Properties predicted by machine learning for known or invented materials (not simulated directly).

When cubic K5TiGeF13 (F-43m) is calculated with ML-r2SCAN meta-GGA, the hole mass is 18.5 m_e.
When selenium substituting for antimony in β-Mg3Sb2 is calculated with ML-r²SCAN with HSE06 band edges (remark: further charges may be stable), the charge-state transition level (+1/0) referenced to the VBM is 1.57 eV.
We ran ML-r2SCAN meta-GGA on a-SiO2/(Ta,Ba)O_x/a-HfO2 (Ta:Ba = 75:25 in the interlayer) (remark: a learned potential made the glass; this method failed a lab check; the HfO2 is largely crystalline) and found that its threshold voltage shift ΔV_th is -0.550 V.
When tetragonal LiNdO2 (I41/amd) (at 300 K) is calculated with ML-r2SCAN meta-GGA, the lattice contribution to thermal conductivity in the isotopically pure limit is 3.5 W/mK.
We ran ML-r2SCAN meta-GGA on orthorhombic KP (P212121) and found that its shear modulus is 10.7 GPa.
When amorphous SiO2/HfO2 with an oxide layer of 75% Ce and 25% Dy is calculated with ML-r2SCAN meta-GGA (remark: a learned potential made the glass; this method failed a lab check; the HfO2 is largely crystalline), the threshold voltage shift ΔV_th is -0.458 V.
When the (001) surface of Ag10S19 (P42/n) (from the bulk band edges) is calculated with ML-r2SCAN meta-GGA, the E_vac − E_VBM is 5.34 eV.
We ran ML-HSE06 hybrid DFT on K5InPb3O9 (Pmmn) and found that its estimated E_gap is 1.83 eV.
We ran ML-r²SCAN+D3 on glassy SiAs (atomic ratio Si:As = 64:36) (remark: a learned potential made the glass) and found that its formation energy is -0.31 eV/atom.
When the single-layer ZrS2/Td-MoTe2 interface is calculated with ML-r²SCAN+rVV10 with HSE06 band edges (remark: this method failed a lab check), the electron injection barrier is 0.27 eV.
We ran ML-HSE06 hybrid DFT on cubic Ca2WO5 (211) (Pm-3m) (from the bulk band edges) and found that its E_vac − E_VBM is 6.81 eV.
We ran ML-r2SCAN meta-GGA on crystalline BaCo deposited on amorphous HfO2 (remark: a learned potential made the glass; this method failed a lab check) and found that its EWF is 3.29 eV.
When CsHfWO4(NbO4) (P3) is calculated with ML-DD-r²SCANH with spin-orbit coupling, the estimated E_gap is 6.51 eV.
We ran ML-r²SCAN+rVV10 on orthorhombic Sr9Mg7Ti14CuN9 (Cmcm) and found that its plasma energy is 1.95 eV.
When monoclinic Mg2Nb3ZnPd18 (C2/m) is calculated with ML-r2SCAN meta-GGA, the estimated E_gap is 0.00 eV.
When the single-layer MoSi2N4/IrTe2 interface is calculated with ML-r²SCAN+rVV10 with HSE06 band edges (remark: this method failed a lab check), the electron injection barrier is 1.37 eV.
When monoclinic Mg9MnHgTe8Se3 (P21/c) is calculated with ML-r2SCAN meta-GGA, the ε(0) is 9.5.
When rhombohedral Ba3YInS6 (R-3c) is calculated with ML-r²SCAN and r²SCAN+rVV10, the ε(0) is 14.2.
We ran ML-r²SCAN+rVV10 on bilayer Ni2TlS3 (remark: this method failed a lab check) and found that its reversible work of separation per unit interface area is 0.424 J m-2.
We ran ML-PBEsol with spin–orbit coupling on tetragonal Ta2Nb2Al14CoPt5 (I-4m2) and found that its electrical resistivity at 300 K is 35.2 μΩ cm.
When PrCrIrO6 (P-31c) is calculated with ML-r²SCAN+U and HSE06, the ε(0) is 21.9.
We ran ML-r2SCAN meta-GGA on triclinic Sr2Sc5In5Co8 (P-1) and found that its plasma energy is 1.61 eV.
We ran ML-DFT (PBEsol) on triclinic Rb2Nb2S3OF4 (011) (P-1) and found that its E_vac − E_VBM is 5.34 eV.
When europium substituting for lanthanum in rhombohedral KLaTe2 (R-3m) is calculated with ML-r²SCAN+rVV10 with HSE06 band edges (remark: further charges may be stable), the acceptor ionization energy (0/-1) is 1.03 eV.
When CuAgGa2 (R3m) is calculated with ML-r2SCAN meta-GGA, the plasma energy is 7.93 eV.
When a stack of two AgTe monolayers is calculated with ML-r²SCAN+rVV10 (remark: this method failed a lab check), the reversible work of separation per unit interface area is 0.366 J m-2.
When Zr7Ti7As4P4 (Pmna) is calculated with ML-r2SCAN meta-GGA, the E_form is -1.21 eV/atom.
We ran ML-r²SCAN+rVV10 on tetragonal Ba2HfS4(001)/anti-Ruddlesden–Popper Ca4Bi2O(001) (remark: this method failed a lab check) and found that its work of separation (WoS) is 0.64 J m-2.
When monoclinic Cu2NO3F (001) (C2/c) (from the bulk band edges) is calculated with ML-r2SCAN meta-GGA, the E_vac − E_VBM is 5.61 eV.
When a neutral vacancy on the silicon sublattice in orthorhombic BaCu(SiO3)F2 (Pbcm) (Si-rich) is calculated with ML-r2SCAN meta-GGA, the ΔE_f is 12.57 eV.
We ran ML-r2SCAN meta-GGA on a-SiO2/(Ga,Zr)O_x/a-HfO2 (Ga:Zr = 75:25 in the interlayer) (remark: a learned potential made the glass; this method failed a lab check; the HfO2 is largely crystalline) and found that its threshold voltage shift ΔV_th is 0.078 V.
When orthorhombic TaRe2Ga3Si3 (001) (Pmmn) is calculated with ML-RPBE, the adsorption energy of atomic oxygen at the GGA-RPBE level is -0.05 eV.